{"formula": "Ge1 Sb2 Te4", "sg": "C2/m", "case": "temperature: 300", "xc": "ML-r2SCAN+rVV10", "Tr(κ_L)/3 of the isotopically pure material at 300 K (BTE, r2SCAN functional) [W/(m K)]": 1.02}
{"formula": "C9 Mg1 Si9", "sg": "P3m1", "case": "temperature: 300", "xc": "ML-DFT (r2SCAN)", "Tr(κ_L)/3 of the isotopically pure material at 300 K (BTE, r2SCAN functional) [W/(m K)]": 131}
{"formula": "Ag2 F6 Ir1", "sg": "R-3m", "case": "temp. 300 K", "xc": "ML-DFT (r2SCAN)", "lattice thermal conductivity without isotope scattering [W/(m K)]": 0.83}
{"formula": "B3 Li6 Nd1 O9", "sg": "P-1", "case": "temp. 300 K", "xc": "ML-DFT (r2SCAN)", "lattice thermal conductivity without isotope scattering [W/(m K)]": 2.05}
{"formula": "ordered Mg0.5Zn0.5Te", "sg": "Pmn21", "xc": "ML-r2SCAN+rVV10", "Tr(κ_L)/3 of the isotopically pure material at 300 K (BTE, r2SCAN functional) [W/(m K)]": 11.0}
{"formula": "Mn2 Ra1 S3", "sg": "P41212", "case": "temp. 300 K", "xc": "ML-DFT (r2SCAN)", "lattice thermal conductivity without isotope scattering [W/(m K)]": 1.39}
{"formula": "Cd1 In1 Sb1 Te1", "sg": "Pmn21", "case": "temperature: 300", "xc": "ML-r2SCAN+rVV10", "Tr(κ_L)/3 of the isotopically pure material at 300 K (BTE, r2SCAN functional) [W/(m K)]": 4.6}
{"formula": "Pb2Ta2O7", "sg": "I422", "case": "at 300 K", "xc": "ML-r2SCAN+rVV10", "lattice thermal conductivity without isotope scattering [W/(m K)]": 1.80}
{"formula": "As3 In5 Te3", "sg": "Pmm2", "case": "temp. 300 K", "xc": "ML-r2SCAN+rVV10", "lattice thermal conductivity without isotope scattering [W/(m K)]": 2.92}
{"formula": "As30 Ge7 Sr28 Te3", "sg": "P-43n", "case": "temperature: 300", "xc": "ML-r2SCAN+rVV10", "Tr(κ_L)/3 of the isotopically pure material at 300 K (BTE, r2SCAN functional) [W/(m K)]": 1.16}
{"formula": "Cd1 O2 Sr1", "sg": "P-3m1", "xc": "ML-DFT (r2SCAN)", "Tr(κ_L)/3 of the isotopically pure material at 300 K (BTE, r2SCAN functional) [W/(m K)]": 6.8}
{"formula": "Na1 Nd1 S2", "sg": "R-3m", "case": "temp. 300 K", "xc": "ML-r2SCAN+rVV10", "lattice thermal conductivity without isotope scattering [W/(m K)]": 3.6}
{"formula": "ordered Ta0.25Nb0.75InN2", "sg": "Pna21", "xc": "ML-r2SCAN+rVV10", "Tr(κ_L)/3 of the isotopically pure material at 300 K (BTE, r2SCAN functional) [W/(m K)]": 6.9}
{"formula": "Cd2BeO3", "sg": "P41", "xc": "ML-DFT (r2SCAN)", "Tr(κ_L)/3 of the isotopically pure material at 300 K (BTE, r2SCAN functional) [W/(m K)]": 4.5}
{"formula": "ZnGaAsS", "sg": "R3m", "xc": "ML-r2SCAN+rVV10", "Tr(κ_L)/3 of the isotopically pure material at 300 K (BTE, r2SCAN functional) [W/(m K)]": 21.9}
{"formula": "Na2 Nd2 O6 Pt1", "sg": "P-1", "case": "temp. 300 K", "xc": "ML-DFT (r2SCAN)", "lattice thermal conductivity without isotope scattering [W/(m K)]": 2.92}